Approximate values from a learned model for real and hypothetical materials

[ML-r²SCAN with HSE06 band edges] YIr–Si(001) interface, with Cl segregation (remark: this method failed a lab check): ΦBn = 0.28 eV
[ML-r²SCAN with HSE06 band edges] ZrRuSi–InAlAs₂(001) interface (remark: this method failed a lab check): ΦBn = 0.55 eV
[ML-r²SCAN with HSE06 band edges] HfSi₂–Ge(001) interface (remark: this method failed a lab check): ΦBn = 0.49 eV
[ML-r²SCAN with HSE06 band edges] YZn₃–O-terminated diamond(001) interface (remark: this method failed a lab check): ΦBn = 3.68 eV
[ML-r²SCAN with HSE06 band edges] ErZn₁₂–6H-SiC(0001̄) interface (remark: this method failed a lab check; 4f levels left out): ΦBn = 2.41 eV
[ML-r²SCAN with HSE06 band edges] Hf₅Sn₃–GaP(001) interface (remark: this method failed a lab check): ΦBn = 1.09 eV
[ML-r²SCAN with HSE06 band edges] CaGe on c-BN(001) (remark: this method failed a lab check): ΦBn = 2.91 eV
[ML-r²SCAN with HSE06 band edges] V₃Ir–AlGaAs₂(001) interface (remark: this method failed a lab check): ΦBn = 0.96 eV